# Neural-network predictions for known or invented materials

Co$_9$Ni$_{11}$Sc$_2$Zn$_2$ (Ama2, No. 40) by ML-DFT (r2SCAN) -> R at λ = 650 nm 64.4 %
Ga$_2$Ir$_{17}$Ni$_3$Sc$_6$ (Cm, No. 8) by ML-DFT (r2SCAN) -> R at λ = 650 nm 63.3 %
Hf$_3$Rh$_2$Ti (P4/mmm, No. 123) by ML-DFT (r2SCAN) -> R at λ = 650 nm 60.1 %
IrPdS$_3$ (Cmc2$_1$, No. 36) by ML-DFT (r2SCAN) -> R at λ = 650 nm 41.7 %
La$_4$Zn (I4/m, No. 87) by ML-DFT (r2SCAN) -> R at λ = 650 nm 68.8 %
ZnAuTe3 (P-1, No. 2) by ML-r²SCAN+rVV10 -> R at λ = 650 nm 40.9 %
Mn$_2$Sc (R$\bar{3}$m, No. 166) by ML-DFT (r2SCAN) -> R at λ = 650 nm 54.6 %
MgSbSc$_2$ (Cmcm, No. 63) by ML-DFT (r2SCAN) -> R at λ = 650 nm 45.0 %